Approximate values: calculated results with some random noise added.

System: the Nb–Sc complex (NbZr–ScZr) in monoclinic ZrO2; functional: approximate hybrid DFT (HSE06); transition level above valence band (+1/0): 0.5 eV.
When the S–vacancy complex (SO–VGa) in beta-Ga2O3 (C2/m) (remark: S_O–v_Ga(+5) may not be converged; S_O–v_Ga(+3) can rearrange into a lower defect; S_O–v_Ga can rearrange into a lower defect) is treated with approximate hybrid DFT (HSE06), the transition level above valence band (+5/+3) is 1.00 eV.
In this work, the transition level above valence band (+1/-1) for the Sn–vacancy complex (SnIn–VZn) in InGaZnO4 (P2/m, long-range-ordered alloy) (remark: the host may rearrange around Sn_In–v_Zn(+1); Sn_In–v_Zn can rearrange into a lower defect) at the approximate PBE0 level is about 1.1 eV.
Turning to the F–Ti complex (FO–TiHf) in zircon-type HfSiO4, the approximate hybrid DFT (HSE06) transition level above valence band (0/-1) amounts to 6.00 eV.
Checked the approximate hybrid DFT (HSE06) transition level above valence band (-2/-4) for the O–P complex (ON–PSi) in beta-Si3N4 (remark: some electrons of O_N–P_Si(-4) may be the host's own; O_N–P_Si(-4) may not be converged) and got 5.01 eV.
